Estimates for ideal, clean interfaces

film of AgLaOS(001) (P4/nmm) on Cu2HgSiTe4(001) (I-42m); ML-predicted r²SCAN+rVV10; work of separation W_sep 1 J/m^2
film of Ta3Al2C(100) (P4_132) on BaTe(100) (Fm-3m); ML-predicted r²SCAN+rVV10 (remark: this method failed a lab check: work of separation); work of separation W_sep 1.6 J/m^2
film of Gd2BiO2(001) (I4/mmm) on AgCuS(010) (Cmcm); ML-predicted r²SCAN+rVV10 (remark: this method failed a lab check: work of separation); work of separation W_sep 2.1 J/m^2
film of TiAl(110) (P4/mmm) on CaMg2Bi2(0001) (P-3m1); ML-predicted r²SCAN+rVV10 (remark: this method failed a lab check: work of separation); work of separation W_sep 1.4 J/m^2